Estimated by a model fitted to DFT

Formula; Functional; Remark; Work of separation [J/m²]
I4/mmm VNi3(001) on I41md NbAs(001); ML-r²SCAN+rVV10; -; 5.17
monoclinic MoO₂(100)/YPd₃(111) stack; ML-r²SCAN+rVV10; -; 2.01
AgLaOS(001)/LaYO₃(100) stack; ML-r²SCAN+rVV10; -; 1.01
Ir(001) bonded to calcium hexaboride-type LaB₆(111); ML-r²SCAN+rVV10; this method has passed no lab check, and failed one on pairs that react; 3.62